Neural-network predictions for known or invented materials (not first-principles results):

Sr3GeO(010) deposited on rhombohedral Al2O3(01-12), lattice match 2 by ML-r2SCAN+rVV10 with HSE06 band edges -> Ev(Sr3GeO) - Ev(Al2O3) 5.18 eV